# Machine-learning estimates (not simulated directly)

Calculations on BaBe6Zn3Te10 in C2 with ML-r2SCAN and r2SCAN+rVV10 yield an ε_inf of 7.3.